- Pd [Fm-3m], dilute Sn solute: ML-r²SCAN enthalpy of dissolution of the solute from its elemental form -2.0 eV
- bcc tantalum metal, dilute In impurity: ML-r²SCAN enthalpy of dissolution of the solute from its elemental form 0.1 eV
- bismuth-II, dilute Ag impurity: ML-r²SCAN+rVV10 enthalpy of dissolution of the solute from its elemental form 0.7 eV